Estimates for ideal, clean interfaces

ML-estimated r²SCAN+rVV10 predicts that the CuSe2 (010)/Sr3SiO5 (110) interface (remark: this method failed a lab check: work of separation) has an interfacial work of separation of 0.72 J/m^2.

ML-estimated r²SCAN+rVV10 predicts that the Ni3C (01-12)/TbHg (111) interface has an interfacial work of separation of 3.63 J/m^2.